Surrogate-model predictions

ML-r2SCAN+rVV10 run on MgSe(100) covered by InP(100) finished: work of separation per unit area = 0.46 J m-2
ML-r2SCAN+rVV10 run on Ag(110) covered by Bi(01-12) finished: work of separation per unit area = 1.31 J m-2
ML-r2SCAN+rVV10 run on HgCdO2(11-1) covered by InS(010) finished: work of separation per unit area = 0.78 J m-2
ML-r2SCAN+rVV10 run on rock salt-structured SrO(001)–Ni(111) interface (remark: this method failed a lab check: a work of adhesion's change between two substrates) finished: interface separation energy = 1.13 J m-2
ML-r2SCAN+rVV10 run on TiAl(001) covered by ThRh3(100) finished: work of separation per unit area = 7.12 J m-2
ML-r2SCAN+rVV10 run on VIr3(110) covered by Co2Si(101) finished: work of separation per unit area = 5.36 J m-2
ML-r2SCAN+rVV10 run on P63/mmc Nb2AlC(0001) on Immm Nb3B4(001) finished: work of separation per unit area = 4.55 J m-2
ML-r2SCAN+rVV10 run on Na2HgO2(001) covered by HoTl(100) (remark: this method failed a lab check: work of separation) finished: work of separation per unit area = 2.59 J m-2
ML-r2SCAN+rVV10 run on B6O(0001) covered by TlCl(110) finished: work of separation per unit area = 0.95 J m-2
ML-r2SCAN+rVV10 run on Ba2PbO4(110) covered by Cu2SnTe3(010) (remark: this method failed a lab check: work of separation) finished: work of separation per unit area = 0.65 J m-2
ML-r2SCAN+rVV10 run on P63/mmc Hf2S(0001) on I41/amd Sn(101) finished: work of separation per unit area = 3.26 J m-2
ML-r2SCAN+rVV10 run on PdSb2(100) covered by MoP(0001) finished: work of separation per unit area = 2.99 J m-2
ML-r2SCAN+rVV10 run on bcc W(111) covered by NbP(103) finished: work of separation per unit area = 3.63 J m-2
ML-r2SCAN+rVV10 run on Fm-3m LaMg3(110) on Fd-3m NdPt2(110) finished: work of separation per unit area = 2.95 J m-2
ML-r2SCAN+rVV10 run on V-ended A15-structured V3Si(001)–Cr(110) interface (remark: this method has passed no lab check, and failed one on pairs that react) finished: interface separation energy = 4.15 J m-2
ML-r2SCAN+rVV10 run on perovskite CaSnO3(010) covered by PdCu3(100) (remark: this method failed a lab check: work of separation) finished: work of separation per unit area = 1.87 J m-2
ML-r2SCAN+rVV10 run on Immm Ti3B4(001) on Fm-3m Ir2P(110) finished: work of separation per unit area = 4.5 J m-2
ML-r2SCAN+rVV10 run on Nb5B6(010) covered by Nb2Se3(10-1) finished: work of separation per unit area = 2.32 J m-2
ML-r2SCAN+rVV10 run on BaO2(001) covered by LaN(100) finished: work of separation per unit area = 1.57 J m-2
ML-r2SCAN+rVV10 run on Ba3Nb2O8(0001) covered by Nb3Ge(100) (remark: this method failed a lab check: work of separation) finished: work of separation per unit area = 1.14 J m-2
ML-r2SCAN+rVV10 run on P42/mnm V8N(110) on I4/mmm Y2BiO2(101) finished: work of separation per unit area = 2.51 J m-2
ML-r2SCAN+rVV10 run on V3B4(110) covered by NbAu2(11-20) finished: work of separation per unit area = 3.92 J m-2
ML-r2SCAN+rVV10 run on Fm-3m ScS(100) on F-43m BeS(110) (remark: this method failed a lab check: work of separation) finished: work of separation per unit area = 0.37 J m-2
ML-r2SCAN+rVV10 run on Fm-3m PtIn2(111) on P6/mmm ZrB2(10-11) finished: work of separation per unit area = 1.94 J m-2